Rough figures, taken from calculations and perturbed at random

wurtzite gallium(III) nitride, substitutional Be on the Ga site paired with substitutional In on the Ga site; approximate hybrid DFT (HSE06); binding energy (Be_{Ga} (q = 0) + In_{Ga} (q = 0) -> (Be_{Ga}-In_{Ga}) (q = 0), positive = bound) 0.34 eV
monoclinic hafnia (P2₁/c), substitutional Sr on the Hf site paired with substitutional Zr on the Hf site; approximate hybrid DFT (HSE06); charge-state transition level (2-/-) referenced to the VBM 1.33 eV
ZB gallium(III) arsenide, substitutional C on the As site paired with substitutional Mg on the Ga site; approximate hybrid DFT (HSE06); binding energy (C_{As} (q = -1) + Mg_{Ga} (q = -1) -> (C_{As}-Mg_{Ga}) (q = -2), positive = bound) 0 eV
cubic MgO (magnesia) (Fm3̄m), substitutional Al on the Mg site paired with an O-site vacancy; approximate hybrid DFT (HSE06); binding energy (Al_{Mg} (q = +1) + V_{O} (q = +1) -> (Al_{Mg}-V_{O}) (q = +2), positive = bound) -0.42 eV
wurtzite aluminum nitride (P6₃mc), substitutional B on the Al site paired with an Al-site vacancy; approximate hybrid DFT (HSE06) (remark: B_Al–v_Al can rearrange into a lower defect; v_Al can rearrange into a lower defect); binding energy (Fermi energy at mid-gap, positive = bound) 0.52 eV
orthorhombic Si₂N₂O (disilicon dinitride oxide) (Cmc2₁), diffusion of interstitial Zr, orthorhombic, charge state +2, unpaired electrons: 2; approximate hybrid DFT (HSE06); migration energy (Em) parallel to [0 0 1] 1 eV
beta-gallium(III) oxide, substitutional Al on the Ga site paired with a Ga-site vacancy; approximate hybrid DFT (HSE06) (remark: Al_Ga–v_Ga(+1) can rearrange into a lower defect; Al_Ga–v_Ga can rearrange into a lower defect; v_Ga(+1) can rearrange into a lower defect; the host may rearrange around v_Ga(+1); v_Ga can rearrange into a lower defect); binding energy (Al_{Ga} (q = 0) + V_{Ga} (q = +1) -> (Al_{Ga}-V_{Ga}) (q = +1), positive = bound) -1.23 eV
cubic yttria (Ia3̄), substitutional Hf on the Y site paired with an O-site vacancy; approximate hybrid DFT (HSE06); binding energy (Hf_{Y} (q = 0) + V_{O} (q = 0) -> (Hf_{Y}-V_{O}) (q = 0), positive = bound) 0.32 eV
cubic In₂O₃ (indium(III) oxide) (Ia3̄), diffusion of interstitial Be, bixbyite, charge state +2; approximate hybrid DFT (HSE06); migration barrier for 3D percolation 1.53 eV
h-boron nitride (P6₃/mmc), substitutional Be on the B site paired with substitutional Mg on the B site; approximate hybrid DFT (HSE06) (remark: Be_B–Mg_B(-2) has rearranged away from the named sites); binding energy (Fermi energy at mid-gap, positive = bound) 0.01 eV
rhombohedral LAO (R3̄c), substitutional Hf on the Al site paired with substitutional Si on the Al site; approximate hybrid DFT (HSE06); binding energy (neutral defects, positive = bound) -0.05 eV
monoclinic ZrO₂ (zirconium dioxide) (P2₁/c), diffusion of interstitial Pd, monoclinic, charge state +2; approximate hybrid DFT (HSE06); migration energy barrier Em parallel to the (1 0 0) plane 3.65 eV
cubic CaF₂ (calcium fluoride) (Fm3̄m), diffusion of interstitial Pt, fluorite-type, charge state 0; approximate DFT (r2SCAN); migration barrier for 3D percolation 0.93 eV
hexagonal WSe₂ (tungsten diselenide) (P6₃/mmc), diffusion of interstitial As, bulk 2H, charge state 0, unpaired electrons: 1; approximate DFT (r2SCAN); migration energy barrier Em parallel to the (0 0 1) plane 1.36 eV
rutile germania (P4₂/mnm), substitutional F on the O site paired with a Ge-site vacancy; approximate hybrid DFT (HSE06) (remark: F_O–v_Ge can rearrange into a lower defect; v_Ge(-4) may not be converged; v_Ge can rearrange into a lower defect); binding energy (F_{O} (q = +1) + V_{Ge} (q = -4) -> (F_{O}-V_{Ge}) (q = -3), positive = bound) 2.56 eV
zinc blende cadmium telluride (F4̄3m), substitutional As on the Te site paired with substitutional Cl on the Te site; approximate hybrid DFT (HSE06) (remark: the host may rearrange around As_Te–Cl_Te(+2); the host may rearrange around As_Te(+1)); binding energy (Fermi energy at the valence band edge, positive = bound) -0.17 eV
diamond cubic silicon (Fd3̄m), Al at a substitutional site paired with Au at a substitutional site; approximate hybrid DFT (HSE06); binding energy (Al_{Si} (q = -1) + Au_{Si} (q = +1) -> (Al_{Si}-Au_{Si}) (q = 0), positive = bound) 1.14 eV
theta-aluminum oxide (C2/m), substitutional Hf on the Al site paired with substitutional Hf on the Al site; approximate hybrid DFT (HSE06); binding energy (neutral defects, positive = bound) 1.22 eV
cubic TiC (titanium monocarbide) (Fm3̄m), diffusion of the Sn_{Ti}-V_{Ti} complex, rock-salt; approximate DFT (r2SCAN) (remark: The search reached its limit of time before it had tried every likely hop, so a lower path is likelier than usual; In r2SCAN the search met a form with two or more host atoms on other elements' sites, 4.6 eV under the path's top; The C atoms round a vacancy of Ti can bond to each other in many ways, of which a search meets only some); migration barrier for 3D percolation 5.36 eV
zinc-blende InP (F-43m), Cd on In's site next to Cd on In's site; approximate hybrid DFT (HSE06) (remark: the host may rearrange around Cd_In–Cd_In(+1)); charge-state transition level (-/+) referenced to the VBM 0.07 eV
cubic diamond (carbon), As at a substitutional site paired with interstitial H; approximate hybrid DFT (HSE06); binding energy (neutral defects, positive = bound) 2.4 eV
cubic Cu₂O (copper(I) oxide) (Pn3̄m), diffusion of interstitial Cr, cuprite, charge state +1, unpaired electrons: 5; approximate DFT (r2SCAN) (remark: The search reached its limit of time before it had tried every likely hop, so a lower path is likelier than usual; In HSE06, in the smaller cell, the end of a hop relaxed to below the form that HSE06's barrier counts from, so that barrier may be too low by about 0.2 eV); migration barrier for 3D percolation 1.33 eV
antiferrodistortive STO, O-site vacancy paired with a Sr-site vacancy; approximate hybrid DFT (HSE06) (remark: sensitive to the host's soft mode; the perfect host can distort, which the reference lacks; the host may rearrange around v_O–v_Sr(+2); the host may rearrange around v_Sr(0)); binding energy (Fermi level at the host's own trapped hole's level, positive = bound) 0.18 eV
InGaZnO4 (P2/m), Al on Ga's site next to Sn on In's site, an ordered alloy; approximate hybrid DFT (HSE06); binding energy (Fermi energy at the valence band edge, positive = bound) 0.28 eV